elemental chromium (Im-3m, #229), dilute solid solution of platinum by ML-r²SCAN => heat of solution ΔH_sol from the pure element -0.20 eV
germanium (Fm-3m, #225), dilute solid solution of silicon by ML-r²SCAN => heat of solution ΔH_sol from the pure element 0.32 eV